According to ML-r2SCAN+rVV10, bismuth oxychloride monolayer contacted by nickel monoaluminide (110) has an unrelaxed work of separation W_sep of 0.3 J/m².
At the ML-r2SCAN+rVV10 level, platinum ditelluride monolayer contacted by tungsten(100) shows an unrelaxed work of separation W_sep of 3.2 J/m².
At the ML-r2SCAN+rVV10 level, tungsten disulfide monolayer contacted by bismuth(01-12) shows an unrelaxed work of separation W_sep of 0.3 J/m².
At the ML-r2SCAN+rVV10 level, MoSSe monolayer (S side down) contacted by indium(101) shows an unrelaxed work of separation W_sep of 0.5 J/m².
At the ML-r2SCAN+rVV10 level, monolayer phosphorene on Ga(010) shows an unrelaxed work of separation W_sep of 1.1 J/m².
At the ML-r2SCAN+rVV10 level, monolayer BiOI on RhTe2 shows an unrelaxed work of separation W_sep of 0.2 J/m².
At the ML-r2SCAN+rVV10 level, MoSi2N4 monolayer contacted by titanium diselenide shows an unrelaxed work of separation W_sep of 0.3 J/m².
At the ML-r2SCAN+rVV10 level, platinum disulfide monolayer contacted by hafnium(10-10) shows an unrelaxed work of separation W_sep of 6.4 J/m².